ML-r²SCAN+rVV10 predicts that C5H9N2O8Sm (C2221) has a bulk modulus B0 of 41.5 GPa. ML-r²SCAN gives Ru2TaTi (Fm-3m) an E_form of -0.61 eV per atom. ML-r²SCAN predicts that crystalline Re3Zn on amorphous Al2O3 with 7 O/nm² between them (remark: a learned potential made the glass) has a W_sep (unrelaxed) of 1.56 J/m2. ML-r²SCAN+rVV10 gives C18H28ScN14O2S2 (P-1) a mh of 16.8 m0. ML-r²SCAN gives the dilute limit of Fe doping in fcc Rh an E_sol relative to the pure solute element of -0.39 eV. ML-r²SCAN+rVV10 with HSE06 band edges predicts that La(111) on AlPO4(10−12) (berlinite structure) has a barrier height ΦBn of 2.08 eV. ML-r²SCAN with HSE06 band edges gives a Ti_i center in TiAs2O7 (C2/c) (defect formation energy minimized over growth conditions) (remark: further charges may be stable) an E_form (EF at midgap) of 1.40 eV. ML-r²SCAN+U predicts that FeVB2O6 (R-3) has a bulk modulus B0 of 196 GPa.